ordered MoSe₁.₅S₀.₅ (No. 187), V_S, optimal growth conditions for forming the defect by ML-r2SCAN+rVV10 with HSE06 band edges (remark: further charges may be stable) → formation energy for EF in the middle of the band gap 2.07 eV